Calculated results with some random noise added

With approximate DFT-r2SCAN, we obtain for platinum hopping between interstitial positions in α-quartz silicon(IV) oxide (q=+2) a migration barrier (along [0 0 1]) of 0.55 eV.
Calculations on silicon hopping between interstitial positions in α-quartz germanium oxide (q=0) with approximate DFT-r2SCAN (remark: r2SCAN's barrier changed by +0.45 eV from the smaller supercell to the larger, so it may not be converged in the cell's size; In r2SCAN a form with the displaced host atom further from the guest, or the host further rearranged, lies up to 0.1 eV below the lowest compact form; At the highest saddle the closed shell isn't the lowest electronic state) yield a migration barrier (in all three dimensions) of 3.15 eV.
With approximate DFT-r2SCAN, we obtain for boron hopping between interstitial positions in gallium mononitride (GaN) (q=+1) a migration barrier (within the (0 0 1) plane) of 1.25 eV.